Output of a DFT surrogate (not calculations)

compound & space group & method & hyperbolic bandwidth [eV] \\
\hline
Ga$_2$Ag$_6$Mg & C2/m & ML-DFT (r2SCAN) & 0.000 \\
Zn$_2$ScSr$_2$ & C2/c & ML-DFT (r2SCAN) & 0.000 \\
Pd$_2$GaTe$_6$ & P$\bar{3}$1m & ML-r2SCAN+rVV10 & 0.000 \\
TaRhZr & P63/mmc & ML-DFT (r2SCAN) & 0.000 \\
Au$_6$Ta$_4$LaSr & Pnma & ML-DFT (r2SCAN) & 0.000 \\
GaPt$_6$Cr & P4/mmm & ML-DFT (r2SCAN) & 0.000 \\
Sr2ZnNi4Si3 & P-4m2 & ML-DFT (r2SCAN) & 0.000 \\
TcAuCa$_4$ & P4/mmm & ML-DFT (r2SCAN) & 0.000 \\
O$_2$GaGe$_3$ & Fmmm & ML-DFT (r2SCAN) & 0.396 \\
OsCo$_6$Fe & P$\bar{6}$m2 & ML-DFT (r2SCAN) & 0.000 \\
Ni$_{17}$Ga$_5$AlLa$_6$Li$_3$ & P$\bar{3}$m1 & ML-DFT (r2SCAN) & 0.000 \\
V4GaSnC2 & P-6m2 & ML-DFT (r2SCAN) & 0.000 \\
Zn$_2$CuAs & R$\bar{3}$m & ML-r2SCAN+rVV10 & 0.001 \\
Ag$_3$SrGe$_2$ & C2/m & ML-DFT (r2SCAN) & 0.000 \\
Mg$_7$Y$_2$ & Cmcm & ML-DFT (r2SCAN) & 0.000 \\
NiVSb$_4$ & Pnnm & ML-DFT (r2SCAN) & 0.000 \\
Mg4Ag5Ga6 & R3m & ML-DFT (r2SCAN) & 0.000 \\
MgAu$_2$GeSn & I$\bar{4}$m2 & ML-DFT (r2SCAN) & 0.000 \\
Bi$_2$InCr$_2$ & P4/mbm & ML-r2SCAN+rVV10 & 0.000 \\
CuMoBa$_2$ & P1 & ML-DFT (r2SCAN) & 0.000 \\
Ga$_4$Al$_5$ & P$\bar{1}$ & ML-DFT (r2SCAN) & 0.000 \\
Nb$_7$ZnEu$_2$ & P4mm & ML-DFT (r2SCAN) & 0.000 \\
Pt$_5$Pd$_3$Co$_2$Y$_2$La$_3$ & Cmm2 & ML-r2SCAN+rVV10 & 0.000 \\
Pt$_2$CoNi$_3$ & P4/mmm & ML-DFT (r2SCAN) & 0.000 \\